ML-r2SCAN predicts that Sc2Rh3Si (R-3m) has an ε_2 at 2 eV excluding the intraband (Drude) term of 25.2. ML-r2SCAN predicts that LaMgTe2Al (I-4m2) has an ε_2 at 2 eV excluding the intraband (Drude) term of 7.6. ML-r2SCAN gives Ca6Zn9Ga12IrRu2 (P-62m) an ε_2 at 2 eV excluding the intraband (Drude) term of 19.5. ML-r2SCAN predicts that CaAc2Mg9 (R-3m) has an ε_2 at 2 eV excluding the intraband (Drude) term of 14.6. ML-r2SCAN gives RuGa (C2/m) an ε_2 at 2 eV excluding the intraband (Drude) term of 26.2. ML-r2SCAN+rVV10 predicts that Ni5SnS2 (I4/mmm) has an ε_2 at 2 eV excluding the intraband (Drude) term of 20.3. ML-r2SCAN predicts that LaPd3S4 (F-43m) has an ε_2 at 2 eV excluding the intraband (Drude) term of 10.4. ML-r2SCAN predicts that Al3O2Nb2 (C2/m) has an ε_2 at 2 eV excluding the intraband (Drude) term of 18.4. ML-r2SCAN predicts that Y2SnS (R3m) has an ε_2 at 2 eV excluding the intraband (Drude) term of 15.0. ML-r2SCAN gives Ba2Sr4ZnAg6Au6 (P-3m1) an ε_2 at 2 eV excluding the intraband (Drude) term of 12.1. ML-r2SCAN predicts that Y2Au4ZnGa3 (P-4m2) has an ε_2 at 2 eV excluding the intraband (Drude) term of 10.3. ML-r2SCAN predicts that NiPt3 (Cmmm) has an ε_2 at 2 eV excluding the intraband (Drude) term of 20.7. ML-r2SCAN predicts that TiRh2Sn2 (P21/m) has an ε_2 at 2 eV excluding the intraband (Drude) term of 22.6. ML-r2SCAN gives Al3InSn2 (Cmcm) an ε_2 at 2 eV excluding the intraband (Drude) term of 22.7. ML-r2SCAN predicts that Y2NiAs (Amm2) has an ε_2 at 2 eV excluding the intraband (Drude) term of 16.9. ML-r2SCAN predicts that Pa3Fe5TcGe4Au2 (C2/m) has an ε_2 at 2 eV excluding the intraband (Drude) term of 23.0. ML-r2SCAN predicts that RhIn5Zn4 (P4/mmm) has an ε_2 at 2 eV excluding the intraband (Drude) term of 20.7. ML-r2SCAN+rVV10 predicts that Sc6Bi4Pd3Pt2 (P21/c) has an ε_2 at 2 eV excluding the intraband (Drude) term of 20.7. ML-r2SCAN gives ScRhAuAl (F-43m) an ε_2 at 2 eV excluding the intraband (Drude) term of 6.9. ML-r2SCAN+rVV10 gives La2Hf2Zn3Sn4P2 (P4mm) an ε_2 at 2 eV excluding the intraband (Drude) term of 20.9. ML-r2SCAN predicts that Hf2MoIn (Fm-3m) has an ε_2 at 2 eV excluding the intraband (Drude) term of 18.4. ML-r2SCAN predicts that Sc2GaSn3 (I4_1/amd) has an ε_2 at 2 eV excluding the intraband (Drude) term of 22.6. ML-r2SCAN gives Hf5O2Ge5 (Cm) an ε_2 at 2 eV excluding the intraband (Drude) term of 19.1. ML-r2SCAN gives SrNiPtGa2 (P4/nmm) an ε_2 at 2 eV excluding the intraband (Drude) term of 14.6.